Compound & Symmetry & Case & Theory & Tunnelling percent of conductivity \\
\hline
NaCa(CO3)(OH) & Pc & T = 300 K & ML-r²SCAN & 30.2 \\